Estimates, from a fitted model

# ML-estimated formation enthalpy [eV/atom]; ML-estimated Debye temperature [K]; ML-estimated bulk modulus B [GPa]
RuTlO3 | -1.0 275 120
Au2Se3 | 0.00 149 32
KLuF4 | -4.0 299 54
Ca3Ta2O8 | -3.3 428 110
ScSeI | -1.7 188 24
Cd2Si | 0.02 273 63
TlP | 0.00 201 55
Cs3BH6 | -0.36 155 12
MgCa | -0.11 324 26
CdHBrO | -1.2 217 40
Ir3Sn | -0.17 254 280
Rh2InHf | -0.9 304 190
GdO | -3.1 366 150
H3WN3 | -0.15 289 27
ZnTl2F4 | -2.1 198 40
PPt3 | -0.37 204 230
Hf5Ga2.36Sn0.64 | -0.50 271 120
Mn2Tb2S7 | -1.5 305 69
W2AgMg3F15 | -3.0 340 56
BrF | -0.58 144 10
O4Ir2N | -0.67 345 230
Nd2Sr2O2 | -2.1 230 43
SmLi3Cl6 (#148) | -2.3 255 26
Pd2Co2In2Al4Zr | -0.59 352 140
GaMgEuLiH8 | -0.34 415 35
BeH2MoO5 | -1.9 387 33
Re0.9Rh0.1 | -0.11 414 360
Cd2O6 | -0.53 315 74
Cr3Tl2H4O8 | -1.6 318 56
AgGaCs2Cl6 | -1.7 170 24
Sn3Ce5Br | -1.1 197 56
InCl3 | -1.4 166 13